Surrogate-model predictions

Q: What does ML-estimated r2SCAN+rVV10 give for the trigonal SiO2(10-10)/rhombohedral AgScO2(11-20) interface?
A: The W_sep is 2.7 J m-2.

Q: What does ML-estimated r2SCAN+rVV10 give for the cubic LaH2(111)/tetragonal SrMoO4(101) interface (remark: this method failed a lab check: work of separation)?
A: The W_sep is 0.8 J m-2.